Approximate values from a learned model for real and hypothetical materials:

## Y2CoGa [P2_1/m, monoclinic]
ML-DFT (r2SCAN) results
bare plasma frequency ωpl: 2.03 eV

## MgIn3Ga2Ge2 [I4/mmm, tetragonal]
ML-DFT (r2SCAN) results
bare plasma frequency ωpl: 6.54 eV

## ordered SrGa3.5Al0.5 [P4mm, tetragonal]
ML-DFT (r2SCAN) results
bare plasma frequency ωpl: 4.57 eV

## Sc4RuIr2 [R-3m]
ML-DFT (r2SCAN) results
bare plasma frequency ωpl: 3.76 eV

## FeSnBi [F-43m, cubic]
ML-DFT (r2SCAN) results
bare plasma frequency ωpl: 3.85 eV

## Y3GaSi3 [C2/m]
ML-DFT (r2SCAN) results
bare plasma frequency ωpl: 2.43 eV

## ScMnCo2 [Amm2]
ML-DFT (r2SCAN) results
bare plasma frequency ωpl: 2.98 eV

## Ca6Pt2Mg [Immm, orthorhombic]
ML-DFT (r2SCAN) results
bare plasma frequency ωpl: 2.45 eV

## Ca4Mg3 [R-3, rhombohedral]
ML-DFT (r2SCAN) results
bare plasma frequency ωpl: 3.66 eV

## Er3ZnSiNi [R-3m]
ML-DFT (r2SCAN) results
bare plasma frequency ωpl: 3.40 eV

## As2Rh3In [Fmmm]
ML-DFT (r2SCAN) results
bare plasma frequency ωpl: 3.39 eV

## Au4N3 [R-3, rhombohedral]
ML-DFT (r2SCAN) results
bare plasma frequency ωpl: 3.41 eV

## Ba2Au4Ge3As [P-4m2, tetragonal]
ML-DFT (r2SCAN) results
bare plasma frequency ωpl: 4.03 eV

## In2HfGa [Fm-3m, cubic]
ML-r²SCAN, from the Fermi surface results
mean free-carrier plasma frequency ωpl: 6.46 eV

## Sr3Sn7Rh4 [C2/m, monoclinic]
ML-DFT (r2SCAN) results
r2SCAN plasma frequency: 3.22 eV

## ScNi3B2 [P6/mmm, hexagonal]
ML-DFT (r2SCAN) results
bare plasma frequency ωpl: 4.91 eV